Estimates, from a fitted model

# ML-estimated band gap [eV]; ML-estimated enthalpy of formation [eV/atom]
Ni2Zn2S7: 1.17 -0.52
I4/mcm SrGa2S0.04Te3.96: 1.04 -0.86
P21 KGaGeS4: 3.34 -0.95
GaSb0.61As0.39: 0.71 -0.29
CdK2Ge3Te8: 1.15 -0.43
YEu3B9O18: 3.41 -3.03
Sn2SbS0.8Se1.2I3: 1.55 -0.39
Na6Eu4WBr6O7: 2.32 -2.43
Cs3Bi1.1Sb0.9H9: 1.93 -0.18
Ag2HgGe0.8Si0.2S4: 1.90 -0.32
Cmc2_1 InSmBa2S5: 2.85 -1.97
CdFe0.05Bi0.95ClO2: 2.88 -1.33
Sn7In3K3S20: 2.20 -0.75
Ga0.62Cu0.55Ge0.38S2: 2.46 -0.68
Sr2.82Ba0.18Hf2O7: 5.55 -3.61
Sr9Si3N2: 0.60 -0.57
ZnCu2Si0.8Sn0.2S4: 2.52 -0.68
Ag2Hg3Ge2O8: 2.32 -0.97
Ca2Sb2S3O2: 2.20 -1.70
Ga5AgTe8: 1.05 -0.42
Eu0.95Ca0.05Cl2: 3.65 -2.77
Ga6TaEuN2O10: 2.47 -2.23
Bi2TaKO6: 3.07 -2.04
Ta0.5Hf0.06N0.5O1.94: 3.31 -1.82
Lu0.15Tm0.85VO4: 3.69 -3.18
InTb4AsS9: 2.17 -1.70
Ge0.93Sn0.07: 0.54 -0.01
AgB3Se5: 2.42 -0.20
BBiFe2O6: 2.14 -1.83
P63/mmc Mo0.9Ge0.1Se2: 1.42 -0.73
Li0.35Na0.65AsSe2: 1.67 -0.61
Ba0.95Nb0.05O: 2.82 -2.85